compound & theory & remark & ideal work of separation [J m-2] \\
\hline
Ni(111) on PdCoO2(01−12) (delafossite structure) & ML-r²SCAN+rVV10 & this method failed a lab check & 2.6 \\
Y-terminated YB2(11−21) covered by Pt3Sn(111) & ML-r²SCAN+rVV10 & this method failed a lab check & 3.3 \\
Ir(001) on Ni2B(112) (CuAl2 structure) & ML-r²SCAN+rVV10 & this method failed a lab check & 5.0 \\
Mo-terminated Mo3Si(001) covered by CuPd(110) & ML-r²SCAN+rVV10 & this method failed a lab check & 3.8 \\
V-terminated V2AlC(0001) covered by Au(001) & ML-r²SCAN+rVV10 & this method failed a lab check & 4.3 \\
Sc(0001) on Co-ended CoSi(111) (FeSi structure) & ML-r²SCAN+rVV10 & this method failed a lab check & 4.1 \\
SrO(110) covered by TiN(001) & ML-r²SCAN+rVV10 & this method failed a lab check & 1.2 \\
MgO(110) covered by Mo(110) & ML-r²SCAN+rVV10 & this method failed a lab check & 2.2 \\
CdF2(111) covered by Na(110) & ML-r²SCAN+rVV10 & this method failed a lab check & 1.1 \\
AlN(11−20) covered by Ba(110) & ML-r²SCAN+rVV10 & this method failed a lab check & 1.2 \\
PtCoO2(01−12) covered by CuZn(110) & ML-r²SCAN+rVV10 & this method failed a lab check & 2.1 \\
Li(110) on LiAlO2(100) (γ-LiAlO2 structure) & ML-r²SCAN+rVV10 & this method failed a lab check & 0.5 \\
NbC(001) covered by CoAl(110) & ML-r²SCAN+rVV10 & this method failed a lab check & 2.7 \\
WSi2(001) covered by Mo(110) & ML-r²SCAN+rVV10 & this method failed a lab check & 4.7 \\
YSi(010) covered by CuAu(101) & ML-r²SCAN+rVV10 & this method failed a lab check & 2.4 \\
Li3PO4(110) covered by Tl(0001) & ML-r²SCAN+rVV10 & this method failed a lab check & 0.3 \\